Estimates, from a fitted model

Columns: ML-estimated zero-frequency dielectric constant; ML-estimated band gap energy [electron-volts]; ML-estimated room-temperature thermal conductivity [W/(m K)]; ML-estimated shear modulus [gigapascals]; ML-estimated Debye temperature [kelvins]
Ta₂NiMoO₈ 23, 1.98, 3.25, 86, 475
Sr4YB3O10 10, 6.01, 1.60, 40.4, 428
ErMnS₃ 18, 1.26, 1.52, 36.2, 302
Pb₀.₉₇Mg₀.₀₃TiO₃ (P4mm) 120, 3.61, 2.58, 45.4, 318
PbAlSe(PSe4) 20, 2.04, 0.76, 13.9, 181
Ce₀.₂La₀.₈O₁.₉ 20, 3.09, 3.99, 61, 404
BaCS₃ 9, 3.71, 1.08, 11.5, 206
RbO4F 5.0, 2.36, 1.04, 5.9, 185
KLa₂TaO₆ 22, 4.62, 1.96, 45.8, 338
Dy₂W₂O₇ 19, 0.40, 3.77, 81, 411
LiAgO 9, 2.23, 2.94, 22.3, 273
NdTiBrO6 20, 3.51, 1.88, 38.0, 369
Ti₃N₄ 69, 0.89, 7.1, 153, 768
CsTaO3 130, 3.86, 3.24, 40.2, 264
Yb₀.₃Gd₀.₇TiTaO₆ 31, 3.82, 2.52, 77, 449
Ga₂Co₃S₆O₁₈ 7.2, 3.73, 2.69, 28.8, 396
Sr₂Si₂NiO₇ (P4̄2₁m) 8, 5.02, 2.59, 47.5, 490
Ba₂NdAsO₆ 19, 4.51, 2.54, 67, 422
Na₂La(BrO₃)₅ 8, 5.16, 1.16, 15.9, 263
KLa(MoO₄)₂ 11, 4.01, 2.63, 27.6, 314
AgBiMoTeO₈ 26, 2.60, 1.07, 33.5, 291
Ag₀.₅₄Ca₀.₄₆Mg₀.₃Ti₀.₇Si₂O₆ 11, 2.90, 2.49, 55, 556
Fe₁₂SiO₂₀ 20, 2.32, 6.8, 70, 567
KSbMoO₆ 13, 3.04, 2.79, 37.0, 352